Machine-learning estimates, not calculations

{"compound": "Pm-3m HfRu(111) on Fm-3m ZrB12(111)", "method": "ML-r2SCAN+rVV10", "interfacial work of separation [J/m2]": 5.32}
{"compound": "Cmcm TiSi2(010) on Pm-3m HfIr3(100)", "method": "ML-r2SCAN+rVV10", "interfacial work of separation [J/m2]": 5.56}
{"compound": "D03 LaMg3(110)/rhombohedral GeTe(11-20)", "method": "ML-r2SCAN+rVV10", "remark": "this method failed a lab check: work of separation", "interfacial work of separation [J/m2]": 1.55}
{"compound": "body-centered cubic Li(100)/α-W(110)", "method": "ML-r2SCAN+rVV10", "interfacial work of separation [J/m2]": 2.38}
{"compound": "tetragonal TaP(001)/cubic VN(100)", "method": "ML-r2SCAN+rVV10", "interfacial work of separation [J/m2]": 3.57}
{"compound": "orthorhombic Pd3Te2(010)/tetragonal TiSb2(112)", "method": "ML-r2SCAN+rVV10", "interfacial work of separation [J/m2]": 1.68}
{"compound": "tetragonal Sr2Nb5O9(001)/face-centered cubic Ag(111)", "method": "ML-r2SCAN+rVV10", "interfacial work of separation [J/m2]": 1.15}
{"compound": "hexagonal YCu5(0001)/rhombohedral LiPb(01-12)", "method": "ML-r2SCAN+rVV10", "interfacial work of separation [J/m2]": 1.82}
{"compound": "Im-3m Fe(110) on R-3m Ca2AsI(10-14)", "method": "ML-r2SCAN+rVV10", "remark": "this method failed a lab check: work of separation", "interfacial work of separation [J/m2]": 1.47}
{"compound": "hexagonal TiSe(10-10)/cubic LaSn3(100)", "method": "ML-r2SCAN+rVV10", "interfacial work of separation [J/m2]": 1.05}
{"compound": "cubic ScAl3(110)/orthorhombic V2C(110)", "method": "ML-r2SCAN+rVV10", "interfacial work of separation [J/m2]": 4.31}
{"compound": "Ba(110)/YF3(111) (β-YF3 structure)", "method": "ML-r2SCAN+rVV10", "remark": "this method failed a lab check: a work of adhesion's change between two substrates", "interfacial work of separation [J/m2]": 0.75}
{"compound": "orthorhombic HfSi(210)/cubic ZnS(110)", "method": "ML-r2SCAN+rVV10", "remark": "this method failed a lab check: work of separation", "interfacial work of separation [J/m2]": 0.99}
{"compound": "orthorhombic PtGeSe(010)/cubic Si(100)", "method": "ML-r2SCAN+rVV10", "interfacial work of separation [J/m2]": 1.69}
{"compound": "cubic Si(110)/rhombohedral NaYS2(10-14)", "method": "ML-r2SCAN+rVV10", "interfacial work of separation [J/m2]": 0.78}
{"compound": "TiAl(101)/NiSi2(110) (fluorite structure)", "method": "ML-r2SCAN+rVV10", "remark": "this method has passed no lab check, and failed one on pairs that react", "interfacial work of separation [J/m2]": 3.1}
{"compound": "orthorhombic LaFeO3(110)/monoclinic SrGa4O7(100)", "method": "ML-r2SCAN+rVV10", "interfacial work of separation [J/m2]": 2.2}
{"compound": "I41/amd Sn(110) on R-3m MoB2(10-14)", "method": "ML-r2SCAN+rVV10", "interfacial work of separation [J/m2]": 1.99}
{"compound": "tetragonal Ta4N5(001)/tetragonal InBi(001)", "method": "ML-r2SCAN+rVV10", "interfacial work of separation [J/m2]": 0.99}
{"compound": "hexagonal C(0001)/chalcopyrite CaGeN2(110)", "method": "ML-r2SCAN+rVV10", "remark": "this method failed a lab check: work of separation", "interfacial work of separation [J/m2]": 0.38}
{"compound": "P-6m2 ZrTe(10-10) on Pm-3m HfRu(110)", "method": "ML-r2SCAN+rVV10", "interfacial work of separation [J/m2]": 1.85}
{"compound": "Fm-3m YB12(111) on Fd-3m LaMg2(111)", "method": "ML-r2SCAN+rVV10", "interfacial work of separation [J/m2]": 4.53}
{"compound": "face-centered cubic Rh(100)/hexagonal Hf5Ge3(10-10)", "method": "ML-r2SCAN+rVV10", "interfacial work of separation [J/m2]": 5.73}
{"compound": "Rh(001)/B-terminated W2B(001) (CuAl2 structure)", "method": "ML-r2SCAN+rVV10", "remark": "this method has passed no lab check, and failed one on pairs that react", "interfacial work of separation [J/m2]": 5.36}
{"compound": "tetragonal Mo2N(001)/cubic FeRh(100)", "method": "ML-r2SCAN+rVV10", "interfacial work of separation [J/m2]": 4.68}
{"compound": "hexagonal ZnS(10-10)/wurtzite-stannite Cu2ZnSiS4(010)", "method": "ML-r2SCAN+rVV10", "interfacial work of separation [J/m2]": 0.6}
{"compound": "rhombohedral PdCoO2(0001)/tetragonal HfH2(112)", "method": "ML-r2SCAN+rVV10", "interfacial work of separation [J/m2]": 4.71}
{"compound": "Pm-3m MgAg(100) on P63/m Nb3Te4(10-10)", "method": "ML-r2SCAN+rVV10", "interfacial work of separation [J/m2]": 1.09}
{"compound": "CrB-type TaB(001)/trigonal SrSb2O6(10-11)", "method": "ML-r2SCAN+rVV10", "remark": "this method failed a lab check: work of separation", "interfacial work of separation [J/m2]": 3.03}
{"compound": "orthorhombic InGaN2(100) [wurtzite (11-20)]/rhombohedral B6P(01-12)", "method": "ML-r2SCAN+rVV10", "interfacial work of separation [J/m2]": 3.53}
{"compound": "trigonal Sc2C(0001)/tetragonal Mo3B2(201)", "method": "ML-r2SCAN+rVV10", "interfacial work of separation [J/m2]": 3.66}
{"compound": "orthorhombic Rb2S3(010)/orthorhombic CuSbS2(100)", "method": "ML-r2SCAN+rVV10", "interfacial work of separation [J/m2]": 0.42}